Estimates, from a fitted model

Columns: ML-estimated modulus of rigidity [GPa]; ML-estimated atomic volume Ω [Å³]
AlO 66 12.22
CaCrFeAs2 33.2 18.39
Ba0.92Ni4Sb0.9Sn11.1 (space group Im-3, #204) 37.3 22.4
AlBaGaSe4 19.0 28.5
K2MoF6 14.6 15.68
Ca(NaO)2 46.6 13.89
H4O6SSr 15.2 10.72
Fe2CaCu2 33.0 16.26
Cr6O (space group R-3m, #166) 102 11.53
Mn2NSi2 105 11.31
Ca3Pr2Ge3O12 (space group Ia-3d) 57 13.68
Mg2Si0.79Sn0.184Ge0.016Sb0.01 (space group Fm-3m) 44.3 22.1
Ti2.7Sc0.3Al1.1N1.8 118 12.54
BaCd3F8 27.9 14.34
LiGa0.42Mn1.58O4 59 9.85
SbF5 14.5 15.06
Lu0.24Ba0.76C 19.7 23.8
Mg2Ge0.441Si0.049Sn0.5Bi0.01 38.4 23.8
ErI2.22Br0.78 8.0 39.7
AgZn2AlS4 27.5 20.3
NdCd3I9 8.1 38.5
SrMg(SiO3)2 67 11.64
Cs4Nb3Se14 7.9 32.7
Fe0.4Co0.6 (space group Fm-3m, #225) 81 11.68
SbS2 17.9 23.6
K2Lu2Au7F29 10.0 15.89
LiV5H18Cl2O19 18.5 10.05
Ti3N2 127 11.32
Cu2Ga0.02Ge0.98Se3 (space group Imm2, #44) 22.9 21.7
Ba0.92Fe4Sb10.1Sn1.9 48.0 23.3
BaY2Ga2O7 65 13.76
Sr2.7Ba0.3Sb0.995Bi0.995Te0.01 (space group P-3m1) 18.2 39.1